Estimates from a network trained on simulations for materials that may not exist

We ran ML-r2SCAN+rVV10 with HSE06 band edges on R-3m RbLaS2(10-14) on P63mc ZnS(11-20) and found that its hole barrier from the film into the substrate is -0.1 eV.

We ran ML-r2SCAN+rVV10 with HSE06 band edges on Bi2O2Se (101) on a PbTe (100) substrate and found that its hole barrier from the film into the substrate is -0.8 eV.

When AgIn5Se8 (001) on a hexagonal BN (0001) substrate is calculated with ML-r2SCAN+rVV10 with HSE06 band edges, the hole barrier from the film into the substrate is 0.9 eV.

We ran ML-r2SCAN+rVV10 with HSE06 band edges on CaP (10-10) on a SiS2 (010) substrate and found that its hole barrier from the film into the substrate is 3.1 eV.

When CaWO4 (001) on a ZnO (11-20) substrate is calculated with ML-r2SCAN+rVV10 with HSE06 band edges, the hole barrier from the film into the substrate is -1.1 eV.

We ran ML-r2SCAN+rVV10 with HSE06 band edges on P63/mmc Zr2N2S(0001) on Fd-3m Si(111), fit 2 and found that its hole barrier from the film into the substrate is -0.8 eV.

We ran ML-r2SCAN+rVV10 with HSE06 band edges on C2/m Zn2V2O7(021) on Fm-3m Rb2TeCl6(111) and found that its hole barrier from the film into the substrate is -1.4 eV.

We ran ML-r2SCAN+rVV10 with HSE06 band edges on MgCl2 (0001) on a SrS (100) substrate and found that its hole barrier from the film into the substrate is -4.0 eV.

When Rb2PtS2 (001) on a cubic LaAlO3 (110) substrate is calculated with ML-r2SCAN+rVV10 with HSE06 band edges, the hole barrier from the film into the substrate is 4.1 eV.

When Fm-3m BaO(100) on P42/mnm GeO2(100), fit 2 is calculated with ML-r2SCAN+rVV10 with HSE06 band edges, the hole barrier from the film into the substrate is 3.4 eV.

We ran ML-r2SCAN+rVV10 with HSE06 band edges on MgB4 (101) on an InAs (110) substrate and found that its hole barrier from the film into the substrate is 0.9 eV.

We ran ML-r2SCAN+rVV10 with HSE06 band edges on InGaSb2 (001) [zincblende (100)] on a monoclinic Ga2O3 (100) substrate and found that its hole barrier from the film into the substrate is 4.0 eV.

We ran ML-r2SCAN+rVV10 with HSE06 band edges on BAs (110) on a Bi2SiO5 (100) substrate and found that its hole barrier from the film into the substrate is 2.6 eV.

When KF (100) on a MgTe (10-10) substrate is calculated with ML-r2SCAN+rVV10 with HSE06 band edges, the hole barrier from the film into the substrate is -4.3 eV.

We ran ML-r2SCAN+rVV10 with HSE06 band edges on SiSe2 (010) on a Ba3As2O8 (0001) substrate and found that its hole barrier from the film into the substrate is -0.3 eV.

We ran ML-r2SCAN+rVV10 with HSE06 band edges on AlPO4 (0001) on an YTaO4 (010) substrate and found that its hole barrier from the film into the substrate is -0.2 eV.